Q: What does ML-r2SCAN+rVV10 give for amorphous 52Y2O3–32Ta2O5–16La2O3 (mol%) (remark: a learned potential made the glass)?
A: The elastic modulus (E) is 104 GPa.

Q: What does ML-r2SCAN give for amorphous Co57Hf29Ni10Al4 (remark: a learned potential made the glass; the modulus is about 15% above a fully relaxed glass's)?
A: The elastic modulus (E) is 131 GPa.

Q: What does ML-r2SCAN+rVV10 give for a-Ba71Sb12Se17 (remark: a learned potential made the glass)?
A: The elastic modulus (E) is 21.9 GPa.

Q: What does ML-r2SCAN+rVV10 give for a-C65H32Si3 (mass density 2.459 g cm⁻³) (remark: a learned potential made the glass)?
A: The elastic modulus (E) is 314 GPa.

Task: estimate the ML-r2SCAN+rVV10 result for amorphous Sn47Zn21W17Ga15 oxide (remark: a learned potential made the glass).
Answer: elastic modulus (E) 101 GPa

Task: estimate the ML-r2SCAN+rVV10 result for amorphous 56Ta2O5–27Al2O3–17La2O3 (mol%) (remark: a learned potential made the glass).
Answer: elastic modulus (E) 96 GPa

Q: What does ML-r2SCAN give for a-Mo54N35Fe11 (remark: a learned potential made the glass; the modulus is about 15% above a fully relaxed glass's)?
A: The elastic modulus (E) is 199 GPa.

Task: estimate the ML-r2SCAN result for amorphous Fe52Si20P14B14 (remark: a learned potential made the glass; the modulus is about 15% above a fully relaxed glass's).
Answer: elastic modulus (E) 172 GPa

Q: What does ML-r2SCAN+rVV10 give for a-As45Te39Se16 (remark: a learned potential made the glass)?
A: The elastic modulus (E) is 18.6 GPa.

Q: What does ML-r2SCAN+rVV10 give for a-Si38H45Mo17 (mass density 2.101 g cm⁻³) (remark: a learned potential made the glass)?
A: The elastic modulus (E) is 93 GPa.

Task: estimate the ML-r2SCAN+rVV10 result for amorphous 83SiO2–17MgO (mol%) (remark: a learned potential made the glass).
Answer: elastic modulus (E) 72 GPa

Task: estimate the ML-r2SCAN+rVV10 result for amorphous 38.5Nb2O5–32.5Al2O3–29.1TiO2 (mol%) (remark: a learned potential made the glass).
Answer: elastic modulus (E) 103 GPa

Task: estimate the ML-r2SCAN+rVV10 result for amorphous Sn32Al29W23Ag16 oxide (remark: a learned potential made the glass).
Answer: elastic modulus (E) 89 GPa

Task: estimate the ML-r2SCAN+rVV10 result for a-Ge15Sb7Te78 (remark: a learned potential made the glass).
Answer: elastic modulus (E) 19.8 GPa

Q: What does ML-r2SCAN give for amorphous W58Ir33Ta9 (remark: a learned potential made the glass; the modulus is about 15% above a fully relaxed glass's)?
A: The elastic modulus (E) is 217 GPa.

Q: What does ML-r2SCAN+rVV10 give for amorphous 87HfO2-11TiO2-2ZrO2 (mol%) (remark: a learned potential made the glass)?
A: The elastic modulus (E) is 148 GPa.

Task: estimate the ML-r2SCAN+rVV10 result for a-As48Ge19Se33 (remark: a learned potential made the glass).
Answer: elastic modulus (E) 24.1 GPa

Task: estimate the ML-r2SCAN result for amorphous Co84Ti8Zr8 alloy (remark: a learned potential made the glass; the modulus is about 15% above a fully relaxed glass's).
Answer: elastic modulus (E) 146 GPa

Task: estimate the ML-r2SCAN+rVV10 result for amorphous 59.3SiO2–30.8GeO2–4.9B2O3–4.9P2O5 (mol%) (remark: a learned potential made the glass).
Answer: elastic modulus (E) 55 GPa

Task: estimate the ML-r2SCAN+rVV10 result for amorphous 28La2O3–48.5BaO–23.5Nb2O5 (mol%) (remark: a learned potential made the glass).
Answer: elastic modulus (E) 57 GPa

Q: What does ML-r2SCAN+rVV10 give for a-Hf0.85Al0.15O0.826N0.733 (remark: a learned potential made the glass)?
A: The elastic modulus (E) is 167 GPa.

Task: estimate the ML-r2SCAN+rVV10 result for amorphous 50ZnO–50SiO2 (mol%) (remark: a learned potential made the glass).
Answer: elastic modulus (E) 72 GPa

Task: estimate the ML-r2SCAN+rVV10 result for amorphous As25Ge40In35 (remark: a learned potential made the glass).
Answer: elastic modulus (E) 55 GPa

Q: What does ML-r2SCAN give for amorphous W79Al12B9 alloy (remark: a learned potential made the glass; the modulus is about 15% above a fully relaxed glass's)?
A: The elastic modulus (E) is 227 GPa.